Surrogate-model predictions

Formula, System, Theory, Binding energy of the pair in charge state +1 [eV]
α-quartz SiO2, Ga_Si-Li_Si complex, surrogate HSE06, 1.89